Machine-learning estimates, not calculations

According to surrogate r2SCAN+rVV10, Sr<sub>3</sub>SnO(100) on tetragonal MoO<sub>2</sub>(001) has an ideal work of separation of 2.5 J/m².